Output of a DFT surrogate for known or invented materials.

ML-DFT-r2SCAN gives the Zr-Ir-Al compound Zr2IrAl (space group P21/m, No. 11) a cohesive energy with SOC of 6.03 eV per atom.
ML-r2SCAN+rVV10 gives La8Te4IrPd3 (space group Cm, No. 8) a cohesive energy with SOC of 5.20 eV per atom.
ML-DFT-r2SCAN predicts that the W-Fe-Ir compound W2Fe3Ir3 (space group Amm2, No. 38) has a cohesive energy with SOC of 6.20 eV per atom.
ML-DFT-r2SCAN predicts that Cu2AgSb3 (space group P4/mmm) has a cohesive energy with SOC of 2.90 eV per atom.
ML-DFT-r2SCAN predicts that half-Heusler LiAuSb has a cohesive energy with SOC of 2.99 eV per atom.
ML-DFT-r2SCAN predicts that CsTa3Se3 (space group P63/m) has a cohesive energy with SOC of 5.25 eV per atom.
ML-DFT-r2SCAN gives the Sc-Cu-Au compound Sc3Cu4Au2 (space group C2/m, No. 12) a cohesive energy with SOC of 4.32 eV per atom.
ML-DFT-r2SCAN predicts that Zn11GaSn (space group P4/nmm) has a cohesive energy with SOC of 1.68 eV per atom.
ML-DFT-r2SCAN predicts that Y6TaVFe3Ge2 (space group P4/mbm, No. 127) has a cohesive energy with SOC of 4.67 eV per atom.
ML-r2SCAN+rVV10 gives Ca3SbP (space group C2/m, No. 12) a cohesive energy with SOC of 3.84 eV per atom.
ML-r2SCAN+rVV10 predicts that Zn3CdTe4 (space group P-43m) has a cohesive energy with SOC of 2.40 eV per atom.
ML-DFT-r2SCAN predicts that the Hf-Rh-Pt compound Hf4Rh5Pt (space group P1, No. 1) has a cohesive energy with SOC of 6.54 eV per atom.
ML-DFT-r2SCAN predicts that the Hf-Cu-Tl compound HfCuTl2 (space group P4/mmm, No. 123) has a cohesive energy with SOC of 3.23 eV per atom.
ML-DFT-r2SCAN predicts that the Fe-Ni-Ir compound Fe4NiIr3 (space group P4/mmm, No. 123) has a cohesive energy with SOC of 5.44 eV per atom.
ML-DFT-r2SCAN gives Hf2ZrTiAs2Ir2 (space group P3m1) a cohesive energy with SOC of 6.14 eV per atom.
ML-DFT-r2SCAN gives Gd3Pd2Au (space group P21/m) a cohesive energy with SOC of 4.77 eV per atom.
ML-DFT-r2SCAN gives SrAs2 (space group Cc) a cohesive energy with SOC of 3.44 eV per atom.
ML-DFT-r2SCAN gives Ca10Si6F (space group I-42m, No. 121) a cohesive energy with SOC of 3.77 eV per atom.
ML-DFT-r2SCAN gives the barium hafnium selenide Ba3HfSe5 (space group C2/c, No. 15) a cohesive energy with SOC of 4.86 eV per atom.
ML-r2SCAN+rVV10 gives Hg3SbSe4Br (space group P63mc) a cohesive energy with SOC of 2.19 eV per atom.
ML-r2SCAN+rVV10 gives CoMnTe4 (space group P2/m) a cohesive energy with SOC of 3.17 eV per atom.
ML-r2SCAN+rVV10 gives SnBiAtICl3 (space group P4/mmm) a cohesive energy with SOC of 2.37 eV per atom.
ML-DFT-r2SCAN gives HfInGe5Pt5Au (space group F-43m) a cohesive energy with SOC of 4.83 eV per atom.
ML-DFT-r2SCAN predicts that the Sr-Pt-Zn-Ga compound SrPt2ZnGa (space group I-4m2, No. 119) has a cohesive energy with SOC of 4.06 eV per atom.